These calculated values have been blurred a little, so none is exact

3C-silicon carbide, complex formed by a carbon vacancy defect and a silicon vacancy defect (v_C–v_Si) by approximate HSE06 (remark: v_Si(+1) can rearrange into a lower defect; v_Si can rearrange into a lower defect) -> E_bind for Fermi energy at the valence band edge (positive = bound) 1.92 eV
alpha-quartz SiO2 (space group P3221), As on Si's site next to Ga on Si's site by approximate HSE06 -> E_bind for As_Si⁻¹ + Ga_Si⁻¹ → (As_Si-Ga_Si)⁻² (positive = bound) -0.42 eV
HfZrO4 (space group Pc), La on Hf's site next to Ta on Hf's site, an ordered alloy by approximate HSE06 (remark: some electrons of La_Hf–Ta_Hf(-4) may be the host's own; some electrons of La_Hf–Ta_Hf(-5) may be the host's own; La_Hf–Ta_Hf(-5) may not be converged) -> (−5/−4) thermodynamic transition level above the valence band edge 5.2 eV
zircon-type hafnium orthosilicate, complex formed by nitrogen substituting for oxygen and yttrium substituting for hafnium (N_O–Y_Hf) by approximate HSE06 -> E_bind for Fermi energy at the conduction band edge (positive = bound) -0.61 eV
wurtzite BeO (space group P63mc), B on Be's site next to a vacancy of O by approximate HSE06 (remark: B_Be–v_O(-5) can rearrange into a lower defect; B_Be–v_O(-5) is lower with its parts further apart; some electrons of B_Be–v_O(-5) may be the host's own; B_Be–v_O(-5) may not be converged; B_Be–v_O can rearrange into a lower defect; B_Be(-4) can rearrange into a lower defect; B_Be(-4) may not be converged; some electrons of v_O(-4) may be the host's own; v_O(-4) has rearranged away from the named sites; v_O(-4) may not be converged; the host may rearrange around v_O(-4)) -> E_bind for Fermi energy at the conduction band edge (positive = bound) -1.55 eV
diamond cubic silicon, complex formed by a substitutional indium atom and a substitutional phosphorus atom (In_Si–P_Si) by approximate HSE06 -> E_bind for Fermi energy at the conduction band edge (positive = bound) 0.96 eV
beta-gallia (space group C2/m), complex formed by nitrogen substituting for oxygen and silicon substituting for gallium (N_O–Si_Ga) by approximate HSE06 (remark: N_O–Si_Ga(+5) is lower with its parts further apart; N_O–Si_Ga(+5) has rearranged away from the named sites; the host may rearrange around N_O–Si_Ga(+5); N_O–Si_Ga(+5) may not be converged) -> (+2/+5) thermodynamic transition level below the conduction band edge 3.88 eV
monoclinic hafnium dioxide, complex formed by indium substituting for hafnium and an oxygen vacancy defect (In_Hf–v_O) by approximate HSE06 -> E_bind for In_Hf⁻¹ + v_O⁰ → (In_Hf-v_O)⁻¹ (positive = bound) 1.66 eV
wurtzite GaN (space group P63mc), Mn on Ga's site next to Si on Ga's site by approximate HSE06 -> (0/+1) thermodynamic transition level above the valence band edge 1.21 eV
ZnS (zinc(II) sulfide) (space group F4̄3m), tin interstitial migration, zinc-blende, q=+2 by approximate r²SCAN (remark: In r2SCAN a form with the displaced host atom further from the guest, or the host further rearranged, lies up to 0.2 eV below the lowest compact form) -> ΔEm for 3D migration 0.09 eV
bixbyite indium sesquioxide (space group Ia3̄), complex formed by tin substituting for indium and an oxygen self-interstitial (Sn_In–Oᵢ) by approximate HSE06 -> E_bind for Sn_In⁺¹ + Oᵢ⁺¹ → (Sn_In-Oᵢ)⁺² (positive = bound) -0.47 eV
CaF2 (space group Fm-3m), O migration by the interstitial mechanism, fluorite-type, charge -2 by approximate HSE06 (remark: In r2SCAN a form with the displaced host atom further from the guest, or the host further rearranged, lies up to 0.1 eV below the lowest compact form) -> ΔEm for 3D migration 1.45 eV
MgO (space group Fm-3m), Mn migration by the interstitial mechanism, rock-salt, charge +2, unpaired electrons: 5 by approximate HSE06 -> ΔEm for 3D migration 0.66 eV
wurtzite aluminum nitride (space group P6₃mc), complex formed by sulfur substituting for nitrogen and a nitrogen self-interstitial (S_N–Nᵢ) by approximate HSE06 (remark: the host may rearrange around S_N–N_i(-2)) -> (−2/0) thermodynamic transition level below the conduction band edge 0.92 eV
alpha-quartz GeO2 (space group P3121), N on O's site next to a vacancy of O by approximate HSE06 (remark: N_O–v_O(+1) has rearranged away from the named sites) -> E_bind for N_O⁰ + v_O⁺¹ → (N_O-v_O)⁺¹ (positive = bound) 3.16 eV
NiSi₂ (nickel disilicide) (space group Fm3̄m), diffusion of nickel-site indium via nickel vacancies, fluorite-type by approximate r²SCAN (remark: In r2SCAN the search met a form with two or more host atoms on other elements' sites, 3.3 eV under the path's top) -> ΔEm for 3D migration 4.07 eV
monoclinic ZrO2 (space group P21/c), F on O's site next to Ga on Zr's site by approximate HSE06 -> (0/+1) thermodynamic transition level above the valence band edge 0.22 eV
C (space group Fd-3m), As on C's site next to Sn on C's site by approximate HSE06 (remark: As_C–Sn_C(0) may not be converged) -> E_bind for neutral defects (positive = bound) -2.29 eV
α-aluminium oxide (space group R3̄c), complex formed by calcium substituting for aluminum and nitrogen substituting for oxygen (Ca_Al–N_O) by approximate HSE06 (remark: Ca_Al–N_O(+4) can rearrange into a lower defect; Ca_Al–N_O(+4) may not be converged; the host may rearrange around Ca_Al–N_O(+4)) -> E_bind for Ca_Al⁺¹ + N_O⁺³ → (Ca_Al-N_O)⁺⁴ (positive = bound) 2.82 eV
cubic boron arsenide, complex formed by beryllium substituting for boron and a hydrogen interstitial defect (Be_B–Hᵢ) by approximate HSE06 -> E_bind for Be_B⁻¹ + Hᵢ⁺¹ → (Be_B-Hᵢ)⁰ (positive = bound) 0.77 eV
Ti (titanium) (space group P6₃/mmc), diffusion of titanium-site indium via titanium vacancies, hcp by approximate r²SCAN -> migration barrier within the (0 0 1) plane 1.02 eV
InGaZnO₄ (IGZO) (space group P2/m), complex formed by a fluorine interstitial defect and a hydrogen interstitial defect (Fᵢ–Hᵢ), an ordered alloy by approximate HSE06 (remark: F_i–H_i(+2) is lower with its parts further apart; the host may rearrange around F_i–H_i(+2); F_i(+1) can rearrange into a lower defect; F_i can rearrange into a lower defect) -> E_bind for Fᵢ⁺¹ + Hᵢ⁺¹ → (Fᵢ-Hᵢ)⁺² (positive = bound) -0.15 eV
zinc-blende SiGe, complex formed by a germanium vacancy defect and an oxygen interstitial defect (v_Ge–Oᵢ), an ordered alloy by approximate HSE06 (remark: the host may rearrange around v_Ge–O_i(-1); v_Ge–O_i(-2) can rearrange into a lower defect; the host may rearrange around v_Ge–O_i(-2); v_Ge–O_i can rearrange into a lower defect) -> (−2/−1) thermodynamic transition level above the valence band edge 0.38 eV
zinc-blende GaP (space group F-43m), S on P's site next to Te on P's site by approximate HSE06 -> E_bind for Fermi energy at mid-gap (positive = bound) -0.61 eV
GaAs (gallium(III) arsenide) (space group F4̄3m), diffusion of gallium-site yttrium via gallium vacancies, zinc-blende, q=-3 by approximate r²SCAN -> ΔEm for 3D migration 2.61 eV
β-Si3N4 (space group P63/m), Hf on Si's site next to Si on N's site by approximate HSE06 -> E_bind for Hf_Si⁰ + Si_N⁺¹ → (Hf_Si-Si_N)⁺¹ (positive = bound) 0.04 eV
ZnO (space group P63mc), Ca migration by the interstitial mechanism, wurtzite, charge +2 by approximate r²SCAN (remark: In r2SCAN a form with the displaced host atom further from the guest, or the host further rearranged, lies up to 0.3 eV below the lowest compact form) -> migration barrier within the (0 0 1) plane 0.21 eV